Surrogate-model predictions

compound  space group  system  functional  remark  result
β-Si3N4  -  Y_Si substitutional defect paired with one Be atom in place of a host Si atom at nearest-neighbour distance  ML-HSE06  shallow levels aren't counted  -1/-2 level relative to the VBM 1.79 eV
w-AlN  -  N_i defect adjacent to substitutional Ca on the Al site  ML-estimated HSE06  shallow levels aren't counted  E(-1/-2) − E_VBM 3.42 eV
sapphire (Al2O3)  -  first-neighbour pair formed by N at a site normally held by O and one Sn atom in place of a host Al atom  ML-HSE06  shallow levels aren't counted  0/-2 charge-state transition energy above the VBM 6.64 eV
monoclinic ZrO2  -  Nb at a Zr site paired with S replacing an O atom  ML-HSE06  shallow levels aren't counted  transition level for +5/+3 relative to the VBM 1.28 eV
InGaZnO4  P2/m  extra O atom between lattice sites next to Al substituting for In, an ordered alloy  surrogate HSE06  shallow levels aren't counted  +1/0 level, VBM-referenced 0.89 eV
hafnon (HfSiO4)  -  interstitial Co beside a C_i interstitial  estimated HSE06  shallow levels aren't counted  transition level for +3/+2 relative to the VBM 2.32 eV
4H-SiC  -  nearest-neighbour configuration of the F interstitial and a single Sb atom replacing C  surrogate HSE06  shallow levels aren't counted  ε(+1/0) above the valence band maximum 0.63 eV
wurtzite GaN  P63mc  complex of Ta replacing a Ga atom and substitutional Y on the Ga sublattice  ML-HSE06  shallow levels aren't counted  +2/+1 charge-state transition energy above the VBM 2.48 eV
beta-Ga2O3  -  N on O's site next to interstitial O  estimated HSE06  shallow levels aren't counted  transition level for 0/-1 relative to the VBM 2.54 eV
bixbyite In2O3  Ia-3  interstitial Cl atom as a nearest neighbour of Mo at a site normally held by In  ML-HSE06  shallow levels aren't counted  transition level above valence band (+3/+2) 1.77 eV
alpha-quartz SiO2  P3221  Fe substituting for Si beside B replacing a Si atom  ML-HSE06  shallow levels aren't counted  energy of the +1/0 transition above the valence band top 0.61 eV
2H-WS2  P63/mmc  one Al atom in place of a host W atom immediately neighbouring the Y-on-W substitution  estimated HSE06  shallow levels aren't counted  E(-1/-2) − E_VBM 0.73 eV
hexagonal La2O3  -  Ti-on-La substitution and a single Li interstitial on neighbouring sites  ML-predicted HSE06  shallow levels aren't counted  position of the 0/-1 level above the VBM 5.14 eV
CuAu-I ordered InGaAs2  -  Si in place of one In atom paired with Ta at an In site, an ordered alloy  ML-HSE06  shallow levels aren't counted  thermodynamic charge transition level (+2/+1) from the valence band 0.35 eV
orthorhombic Si2N2O  -  nearest-neighbour configuration of Na substituting for Si and Hf at a site normally held by Si  ML-predicted HSE06  shallow levels aren't counted  0/-1 ionization level above the VBM 1.31 eV
zinc-blende GaP  -  1NN complex of the N_P substitutional defect with the Li_i defect  ML-estimated HSE06  shallow levels aren't counted  +1/-1 ionization level above the VBM 2.13 eV